Surrogate-model predictions for possibly hypothetical materials (not simulated directly):

Within ML-r²SCAN, LiAlTi2S6 (lithium aluminum titanium sulfide) in #8 is found to have a formation energy from the elements of -1.5 eV per atom.